Estimates, from a fitted model

compound | ML-estimated Debye temperature [K]
AlNi5Sn2: 336
orthorhombic HoPt1.62Zn0.38 (No. 62): 244
BiSbTe: 162
NbY: 240
Er6HgS10: 251
BaSi12Pt4: 341
Sb4Ta2V3: 255
Cu2TiV: 359
orthorhombic Al4Nd3Sn4 (No. 71): 286
Sn0.85Ge0.15PHO4: 328
cubic Ca3Ge4Ru4 (No. 217): 285
Mo5As1.5Ga1.5: 386
Cr6Ge6Sc: 499
As5Na9Sn3: 244
MnSH5C3O5: 338
Pr0.98Ga0.648Al0.162Te1.21: 209
In7W3: 250
Ag3Ga: 208
B2Pd2Sr: 326
Rh4Si: 363
Ce2Ge5Re3: 268
GeScTe: 287
Nb1.3Ru0.7: 389
GaIrLa: 197